Output of a DFT surrogate for materials that may not exist.

According to ML-DFT (r2SCAN), P10 Sn7 Sr1 (P1) has a vibrational Helmholtz free energy at 50 K of 36.2 meV per atom.
At the ML-r2SCAN+rVV10 shifted to the HSE06 gap level, Cl10 Cs3 Cu2 Sb1 Si1 (Pnma) shows a direct absorption edge (α = 1 μm⁻¹) of 3.22 eV.
According to ML-r2SCAN+rVV10 shifted to the HSE06 gap, ordered CsI₀.₈Cl₀.₂ (Immm) has a refractive index along the c axis at 589 nm of 1.71.
According to ML-r2SCAN+rVV10, Pt(001) on NiGe(111) (MnP structure) (remark: this method failed a lab check) has a contact angle of 61 deg.
According to ML-DFT (r2SCAN), Cr1 S2 Zr4 (Cmcm) has an absorptive part of the interband relative permittivity at 1.5 eV of 26.3.
According to ML-DFT (r2SCAN), Cs4KLi2Ga2As2F19 (I-4) has a conduction-band density-of-states effective mass of 5.5 m_0.
At the ML-DFT (r2SCAN) level, C24 Ca11 Zn1 (Pm) shows an α_e of 2.07.
At the ML-DFT (r2SCAN) level, Ag3GaO3 (R32) shows an absorptive part of the interband relative permittivity at 2 eV of 3.09.
According to ML-DFT (r2SCAN), Ag1 Mg5 Ni1 (P4/mmm) has a transverse acoustic velocity of 2.71 km/s.
According to ML-r2SCAN+rVV10 with HSE06 band edges, Si_S in Cs2 S3 Si1 (P-1) (at the defect's most favorable μ limit) (remark: further charges may be stable) has an energy of formation for net charge +2 with the electron chemical potential at the VBM of 0.33 eV.
At the ML-DFT (r2SCAN) level, a (001) slab of Nd1 Pb1 Sc1 Se3 (Pnma) shows a position of filled surface states above the valence band edge of 0.148 eV.
At the ML-r2SCAN+rVV10 and r2SCAN level, Ge1 Li2 S1 Se2 (Cmc2₁) shows an abs(d_h) of 1.44 pC/N.
According to ML-DFT (r2SCAN), KSr2ZrSnN2F5 (P-1) has a vibrational Helmholtz free energy at 298 K of 1 meV per atom.
According to ML-DFT (r2SCAN), Au1 Cs2 F4 (Cmce) has a vibrational Helmholtz free energy at 50 K of 27.8 meV per atom.
According to ML-r2SCAN+rVV10, Ba1 O8 P2 W1 (C2/m) has a vibrational Helmholtz free energy at 298 K of 58 meV per atom.
At the ML-DFT (r2SCAN) level, Ca1 Cu2 O6 Sr2 Zn1 (P4/mmm) shows an average speed of sound of 3.35 km/s.